Within ML-r2SCAN+rVV10, a-Sb–P–Se–S (29 at.% Sb, 9 at.% P, 32 at.% Se and 30 at.% S) (remark: a learned potential made the glass) is found to have a Young's modulus of 18.7 GPa.
Ba3SrO4 [Pnma] was studied in ML-r2SCANh (remark: without LO-TO splitting), where its highest zone-center phonon frequency equals 433 cm-1.
GaCdAgTe3 [I-42d] was studied in ML-r2SCAN, where its electronic permittivity by r2SCAN equals 9.2.
InRbO2 [Pna2_1] was studied in ML-HSE06, where its estimated band gap equals 3.21 eV.
Within ML-r2SCAN, the a-SiO2/a-HfO2 interface with TiO_x interlayer (Ti dose 10.9×10¹⁴ cm⁻²) (remark: a learned potential made the glass; this method failed a lab check; the HfO2 is largely crystalline) is found to have a threshold shift of -0.090 V.
Within ML-r2SCAN, Tl3NaP2O8 [P6_3mc] is found to have a mean electron effective mass of 0.72 m_e.
Within ML-r2SCAN+rVV10 with HSE06 band edges, RbCl (100) covered by MnIr (112) (remark: this method failed a lab check) is found to have an electron barrier of 1.88 eV.
Within ML-r2SCAN+rVV10, Nb3CeGeSe6S4 [Cmm2] is found to have a bulk modulus of 36.6 GPa.
A K vacancy in Ag2K2GeSe4 [Fddd] was studied in ML-HSE06 (remark: further charges may be stable), where its transition level above valence band (0/-1) equals 0.11 eV.
Within an ML model of the study of adsorption in HSE06+D4 (starting from r2SCAN+rVV10's structures), the (100) surface plane of Ru26BiGaLa12 [Amm2] is found to have an adsorption energy of CO by HSE06+D4 of -2.49 eV.
Within ML-r2SCAN, SnMgSr2 [Fm-3m] is found to have an estimated band gap of 0.00 eV.
Fe–Ta–B amorphous alloy (58 at.% Fe, 12 at.% Ta and 30 at.% B) was studied in ML-r2SCAN (remark: a learned potential made the glass; the modulus is about 15% above a fully relaxed glass's), where its Young's modulus equals 202 GPa.
hexagonal CdSe (11-20) grown on PbTe (110) was studied in ML-r2SCAN+rVV10 (remark: this method failed a lab check), where its work of separation equals 0.49 J/m².
Within ML-r2SCAN, Hf2Sr [P63/mmc] is found to have a shear modulus of 29.6 GPa.
Within ML-r2SCAN with HSE06 band edges, a film of LaC2 on Si (110), with interfacial Ga (remark: this method failed a lab check) is found to have an electron barrier of 0.52 eV.
Within ML-r2SCAN, Zn2Sc2Gd2Ca3TeO14 [P2_1] is found to have a hole mass of 3.4 m_e.
The (110) surface plane of ScCo4S4 [P-43m] was studied in ML-r2SCAN, where its work function equals 4.66 eV.
Within ML-HSE06 with spin–orbit coupling, the AlxGa1−xN (x = 0.75)/MgxZn1−xO (x = 0.0625) heterojunction on Cd0.24Zn0.76O(10−10) (remark: this method failed a lab check) is found to have a hole barrier from the first layer into the second of -0.23 eV.
Within ML-r2SCAN, Co24Zn7As [Pm-3m] is found to have a shear modulus of 57 GPa.
Cmcm ScGe(001) on F-43m TiPtGe(110) was studied in ML-r2SCAN+rVV10 with HSE06 band edges (remark: this method failed a lab check), where its electron barrier equals 0.94 eV.
Within ML-r2SCAN, NbHfB4 [P6/mmm] is found to have a shear modulus of 237 GPa.
Within ML-r2SCAN, quasi-harmonic to first order, PtRe2Cu2Al3Li [P4mm] is found to have a mean linear thermal expansion at 300 K by r2SCAN of 9.9 10⁻⁶/K.
Within ML-HSE06, Y4Hf4Si7GeRu16 [P4/mmm] is found to have an estimated band gap of 0.00 eV.
Ti3FeNaO8 [Cm] was studied in ML-r2SCAN+U, where its bulk modulus equals 158 GPa.
Within ML-r2SCAN, InFeAg2Te4 [P-4m2] (remark: without LO-TO splitting) is found to have a highest zone-center phonon frequency of 207 cm-1.
Within ML-r2SCAN, SbTaO3 [C2] (remark: without LO-TO splitting) is found to have a highest zone-center phonon frequency of 817 cm-1.
TiAs2AuN [P4/mmm] was studied in ML-r2SCAN, where its plasma frequency equals 3.78 eV.
Within ML-r2SCAN, Ni3FePa8 [C222] is found to have a bulk modulus of 123 GPa.
Within an ML model of a dielectric-dependent hybrid with spin–orbit coupling, the BaxSr1−xTiO3 (x = 0.5)/Ba0.5Sr0.5Hf0.5Ge0.5O3 heterojunction on LaScO3(001) (remark: this method failed a lab check) is found to have a hole barrier from the first layer into the second of 0.71 eV.
Tc2Ti2C3 [C2/m] was studied in ML-r2SCAN, where its bulk modulus equals 242 GPa.
Within ML-r2SCAN with HSE06 band edges, a film of Pd2B on Si (110), with interfacial Al (remark: this method failed a lab check) is found to have an electron barrier of 0.58 eV.
Within ML-DD-RSH-CAM, N on O's site in SrSnTeO6 [P312] (remark: further charges may be stable) is found to have a transition level above valence band (+1/0) of 2.67 eV.